Q: What does ML-r2SCAN meta-GGA give for LaGdSc2B4O12 (P21/c)?
A: The estimated volumetric deformation potential of the energy gap is -5.68 eV.

Q: What does ML-r²SCAN+U give for YCo3Rh4O12 (Im-3)?
A: The estimated volumetric deformation potential of the energy gap is -1.38 eV.

Task: estimate the ML-r²SCAN+rVV10 result for monoclinic Ba2TeS4 (#11).
Answer: estimated volumetric deformation potential of the energy gap 1.87 eV

Task: estimate the ML-r2SCAN meta-GGA result for cubic Mg6PtO8 (#225).
Answer: estimated volumetric deformation potential of the energy gap -1.00 eV

Q: What does ML-r2SCAN meta-GGA give for monoclinic MgBe(PO4)F (#9)?
A: The estimated volumetric deformation potential of the energy gap is -6.88 eV.

Task: estimate the ML-r²SCAN+U result for rhombohedral InAl2GeO6 (#148).
Answer: estimated volumetric deformation potential of the energy gap -4.96 eV

Q: What does ML-r²SCAN+rVV10 give for monoclinic C10H10INO3 (#4)?
A: The estimated volumetric deformation potential of the energy gap is 1.26 eV.

Task: estimate the ML-r²SCAN+U result for Sr2YMnO5 (C2/m).
Answer: estimated volumetric deformation potential of the energy gap -0.51 eV

Task: estimate the ML-r2SCAN meta-GGA result for triclinic LuBe3Al2H15 (#2).
Answer: estimated volumetric deformation potential of the energy gap 1.27 eV

Task: estimate the ML-r2SCAN meta-GGA result for orthorhombic Y2SiTaN5 (#36).
Answer: estimated volumetric deformation potential of the energy gap 1.91 eV

Task: estimate the ML-r2SCAN meta-GGA result for monoclinic YSiNbO6 (#14).
Answer: estimated volumetric deformation potential of the energy gap -1.58 eV

Q: What does ML-r2SCAN meta-GGA give for monoclinic MgAl2Ga2SiAs6 (#12)?
A: The estimated volumetric deformation potential of the energy gap is -2.42 eV.

Task: estimate the ML-r2SCAN meta-GGA result for orthorhombic CaAl4S7 (#31).
Answer: estimated volumetric deformation potential of the energy gap 2.24 eV

Task: estimate the ML-r2SCAN meta-GGA result for Ba4La2Hg2O9 (P-4n2).
Answer: estimated volumetric deformation potential of the energy gap -0.73 eV

Task: estimate the ML-r2SCAN meta-GGA result for Ca4AlGaSn2N6 (P2).
Answer: estimated volumetric deformation potential of the energy gap 0.22 eV

Task: estimate the ML-r²SCAN+U result for triclinic ZnGaO3 (#2).
Answer: estimated volumetric deformation potential of the energy gap -2.54 eV

Q: What does ML-r2SCAN meta-GGA give for triclinic Sr2Zn3As2S6O4 (#1)?
A: The estimated volumetric deformation potential of the energy gap is 0.26 eV.

Q: What does ML-r²SCAN+rVV10 give for triclinic C12H8CdP6O5 (#2)?
A: The estimated volumetric deformation potential of the energy gap is 1.66 eV.

Task: estimate the ML-r²SCAN+rVV10 result for monoclinic Cs2CdI3Br (#11).
Answer: estimated volumetric deformation potential of the energy gap 1.06 eV

Task: estimate the ML-r²SCAN+rVV10 result for monoclinic Ag2Al2TeO3 (#5).
Answer: estimated volumetric deformation potential of the energy gap -1.59 eV

Task: estimate the ML-r²SCAN+rVV10 result for trigonal Cs3Ba2Zn3As5 (#150).
Answer: estimated volumetric deformation potential of the energy gap -1.19 eV

Q: What does ML-r2SCAN meta-GGA give for Ho4(Te4O10)(SO4)4 (P-1) (remark: 4f levels left out)?
A: The estimated volumetric deformation potential of the energy gap is 2.48 eV.

Q: What does ML-r2SCAN meta-GGA give for melilite-type Er2Be2SiO7 (remark: 4f levels left out)?
A: The estimated volumetric deformation potential of the energy gap is -4.82 eV.

Task: estimate the ML-r2SCAN meta-GGA result for orthorhombic Al2SbPSe2S6 (#29).
Answer: estimated volumetric deformation potential of the energy gap 1.37 eV

Q: What does ML-r2SCAN meta-GGA give for LiTcO4 (I41/a)?
A: The estimated volumetric deformation potential of the energy gap is 1.70 eV.

Task: estimate the ML-r2SCAN meta-GGA result for monoclinic LiPr2RuO6 (#8) (remark: 4f levels left out).
Answer: estimated volumetric deformation potential of the energy gap 1.50 eV

Q: What does ML-r2SCAN meta-GGA give for rhombohedral Ca2LaBiO6 (#148)?
A: The estimated volumetric deformation potential of the energy gap is -5.16 eV.

Task: estimate the ML-r2SCAN meta-GGA result for tetragonal RaC4O4 (#140).
Answer: estimated volumetric deformation potential of the energy gap 0.57 eV

Q: What does ML-r2SCAN meta-GGA give for orthorhombic AgScTiSe4 (#74)?
A: The estimated volumetric deformation potential of the energy gap is 1.78 eV.

Task: estimate the ML-r2SCAN meta-GGA result for BiBV2O8 (P-3m1).
Answer: estimated volumetric deformation potential of the energy gap -0.60 eV

Task: estimate the ML-r²SCAN+rVV10 result for C24H14F12Sb4O8Rh2 (P-1).
Answer: estimated volumetric deformation potential of the energy gap 0.52 eV

Task: estimate the ML-r²SCAN+rVV10 result for orthorhombic La2TeS2 (#71).
Answer: estimated volumetric deformation potential of the energy gap 1.61 eV